# Approximate values from a learned model for materials that may not exist

In16.7Sn14.5Al5.9O62.9 glass | ML-r²SCAN+rVV10 (remark: a learned potential made the glass) | ρ 6.31 g/cm3
Zr22Ti9.3Hf2O66.7 glass | ML-r²SCAN+rVV10 (remark: a learned potential made the glass) | ρ 5.38 g/cm3
Hf28.5Zr8O44.4N19 glass | ML-r²SCAN+rVV10 (remark: a learned potential made the glass) | ρ 8.97 g/cm3
Nb14W5.5Si5.2Ti4.4O70.8 glass | ML-r²SCAN+rVV10 (remark: a learned potential made the glass) | ρ 4.01 g/cm3
Si27.3Ca16.1O28.3N28.3 glass | ML-r²SCAN+rVV10 (remark: a learned potential made the glass) | ρ 2.89 g/cm3
Al35Ta6.2O40.6N18.2 glass | ML-r²SCAN+rVV10 (remark: a learned potential made the glass) | ρ 4.43 g/cm3
Si22.3B6.8Zr3.8Nb1.4O65.8 glass | ML-r²SCAN+rVV10 (remark: a learned potential made the glass) | ρ 2.53 g/cm3
Ti21.6Y8.2Sr7.4O62.8 glass | ML-r²SCAN+rVV10 (remark: a learned potential made the glass) | ρ 4.33 g/cm3
amorphous Ti oxynitride with 43% N | ML-r²SCAN+rVV10 (remark: a learned potential made the glass) | ρ 4.20 g/cm3
MoFeN glass (atomic ratio Mo:Fe:N = 78:16:6) | ML-DFT (r2SCAN) (remark: a learned potential made the glass) | ρ 9.56 g/cm3
amorphous Ba77Ge19Zn4 oxide | ML-r²SCAN+rVV10 (remark: a learned potential made the glass) | ρ 5.45 g/cm3
CoWTaB glass (atomic ratio Co:W:Ta:B = 60:14:13:13) | ML-DFT (r2SCAN) (remark: a learned potential made the glass) | ρ 12.30 g/cm3
CoCrB glass (atomic ratio Co:Cr:B = 52:39:9) | ML-DFT (r2SCAN) (remark: a learned potential made the glass) | ρ 7.68 g/cm3
Al15.78Hf13.9Si7.14Sr0.75O54.32N8.12 glass | ML-r²SCAN+rVV10 (remark: a learned potential made the glass) | ρ 5.75 g/cm3
ZrNiBC glass (atomic ratio Zr:Ni:B:C = 27:11:6:56) | ML-DFT (r2SCAN) (remark: a learned potential made the glass) | ρ 6.06 g/cm3
Si24.9Al11.5Y1.9O45.7N16.1 glass | ML-r²SCAN+rVV10 (remark: a learned potential made the glass) | ρ 2.88 g/cm3
Si13.7Ge10.9Al8.4Sc2.1O64.9 glass | ML-r²SCAN+rVV10 (remark: a learned potential made the glass) | ρ 2.98 g/cm3
B14P11.7Ta6.8O67.4 glass | ML-r²SCAN+rVV10 (remark: a learned potential made the glass) | ρ 3.54 g/cm3
amorphous Co76P11Nb13 | ML-DFT (r2SCAN) (remark: a learned potential made the glass) | ρ 8.51 g/cm3
Ge15.1Ba13.5B11.1O60.3 glass | ML-r²SCAN+rVV10 (remark: a learned potential made the glass) | ρ 4.37 g/cm3
Si23.3La21.5O8.3N47 glass | ML-r²SCAN+rVV10 (remark: a learned potential made the glass) | ρ 5.03 g/cm3
amorphous Mo40Hf34La26 oxynitride with 50% N | ML-r²SCAN+rVV10 (remark: a learned potential made the glass) | ρ 7.25 g/cm3
In36.5Ba6.4O49.1N8 glass | ML-r²SCAN+rVV10 (remark: a learned potential made the glass) | ρ 6.57 g/cm3
amorphous Te63Nb37 oxide | ML-r²SCAN+rVV10 (remark: a learned potential made the glass) | ρ 5.14 g/cm3